{"compound": "Ga5Sb2PSe3", "space_group": "Pmm2", "method": "ML-DFT-r2SCAN", "phonon free energy F_ph(600 K) [meV atom⁻¹]": -170}
{"compound": "V2PdNa2O7", "space_group": "C2/c", "method": "ML-DFT-r2SCAN", "phonon free energy F_ph(600 K) [meV atom⁻¹]": -55}
{"compound": "CaSmCuO3Br", "space_group": "P4/nmm", "method": "ML-DFT-r2SCAN", "phonon free energy F_ph(600 K) [meV atom⁻¹]": -102}
{"compound": "NaSrZrF7", "space_group": "Pnma", "method": "ML-DFT-r2SCAN", "phonon free energy F_ph(600 K) [meV atom⁻¹]": -94}